Surrogate-model predictions

At the ML-r²SCAN+rVV10 level, a hexagonal Co(101̄0)/Ta₂N(101̄0) stack shows a work of separation of 4.01 J/m².